ML estimates for known or invented materials (not first-principles results).

We ran ML-r2SCAN meta-GGA on Au2In2Zn (space group P-4m2) and found that its product of bulk resistivity and mean free path (ρ0λ) along the optimal axis is 10 ×10⁻¹⁶ Ω m². When Hf8RhMg3 (space group No. 123) is calculated with ML-r2SCAN meta-GGA, the product of bulk resistivity and mean free path (ρ0λ) along the optimal axis is 15 ×10⁻¹⁶ Ω m². When ordered NiSe0.5S0.5 (space group No. 122) is calculated with ML-r2SCAN meta-GGA, the product of bulk resistivity and mean free path (ρ0λ) along the optimal axis is 11 ×10⁻¹⁶ Ω m². We ran ML-r2SCAN meta-GGA on Zr6GaGe (space group No. 187) and found that its product of bulk resistivity and mean free path (ρ0λ) along the optimal axis is 18 ×10⁻¹⁶ Ω m². When SrPd4Ga6 (space group No. 187) is calculated with ML-r2SCAN meta-GGA, the product of bulk resistivity and mean free path (ρ0λ) along the optimal axis is 9 ×10⁻¹⁶ Ω m². When Pd5Au2Zn (space group I4/mmm) is calculated with ML-r2SCAN meta-GGA, the product of bulk resistivity and mean free path (ρ0λ) along the optimal axis is 10 ×10⁻¹⁶ Ω m². We ran ML-r2SCAN+rVV10 on LaY9CN6O (space group No. 1) and found that its product of bulk resistivity and mean free path (ρ0λ) along the optimal axis is 21 ×10⁻¹⁶ Ω m². We ran ML-r2SCAN meta-GGA on Mo3Mn5B2 (space group No. 127) and found that its product of bulk resistivity and mean free path (ρ0λ) along the optimal axis is 14 ×10⁻¹⁶ Ω m². When CdAg3Al (space group No. 14) is calculated with ML-r2SCAN meta-GGA, the product of bulk resistivity and mean free path (ρ0λ) along the optimal axis is 13 ×10⁻¹⁶ Ω m². We ran ML-r2SCAN+U on Sr3BaNi2O8 (space group No. 71) and found that its product of bulk resistivity and mean free path (ρ0λ) along the optimal axis is 24 ×10⁻¹⁶ Ω m². We ran ML-r2SCAN meta-GGA on Mg4AgGa5 (space group No. 123) and found that its product of bulk resistivity and mean free path (ρ0λ) along the optimal axis is 8 ×10⁻¹⁶ Ω m². When Mg3CrP2Zr3 (space group No. 189) is calculated with ML-r2SCAN meta-GGA, the product of bulk resistivity and mean free path (ρ0λ) along the optimal axis is 26 ×10⁻¹⁶ Ω m².